ML-r2SCAN+rVV10 predicts that Ba$_2$U$_2$Ga$_2$SiS$_{11}$ [Pnma, orthorhombic] has a formation energy of -1.6 eV/atom.